Estimates, from a fitted model

For each compound: ML-estimated band gap [electron-volts]; ML-estimated modulus of rigidity [GPa]; ML-estimated linear thermal expansion coefficient [10⁻⁶/K]; ML-estimated high-frequency dielectric constant
CdSiAg2S4, 2.7, 17.5, 6.7, 5.5
TlAuI0.8Cl3.2, 2.0, 5.8, 33, 4.64
Ca3TaTi4N9, 1.5, 111, 10, 9.2
ordered MnS4.5Se1.5, 2.0, 12.2, 22, 6.4
rhombohedral HoAgSe2 (R-3m), 1.8, 23.8, 13, 7.5
Er3Hg0.005Mg0.495SiS7, 2.7, 34.8, 11, 6.0
NaVS2O7, 2.5, 22.0, 20, 2.83
CCeClO2, 3.3, 28.3, 14, 3.39